Estimates, from a fitted model

Columns: ML-estimated direct band gap [eV]; ML-estimated band gap [electron volts]; ML-estimated polycrystalline bulk modulus [gigapascals]; ML-estimated melting point [K]; ML-estimated Debye temperature [K]
Cs₅Hf₂Hg₂P₇Si is 1.66, 1.45, 27.2, 1200, 166
ZrAg4S4 is 2.25, 1.75, 48.9, 1100, 181
Cs₅Cr₂P₄AuO₂₀ is 2.67, 2.02, 26.4, 940, 228
NaLu₀.₂₅In₀.₇₅S₂ (space group R3̄m) is 3.40, 2.96, 49.0, 1300, 287
SrDyAgSe3 is 2.40, 2.14, 51, 1500, 218
Si₀.₉Sn₀.₁ is 1.42, 0.88, 88, 1300, 500
Ba₅Ta₄MnRuO₁₉ is 1.91, 1.84, 126, 1800, 361
Si₂As₂O₇ is 5.90, 5.32, 25.8, 870, 366
Sr₃Ag₂Sn₂Se₈ is 1.81, 1.60, 42.3, 1200, 197
Ga0.05B0.95N is 6.02, 5.56, 208, 1800, 1229
Pb₀.₉Sr₀.₁Ti₀.₉₉₅Mn₀.₀₀₅O₃ is 3.32, 3.57, 81, 1400, 329
K₂In₂TeS₃ is 2.90, 2.64, 24.9, 1100, 189
SrSe3 is 1.65, 1.55, 37.0, 1100, 215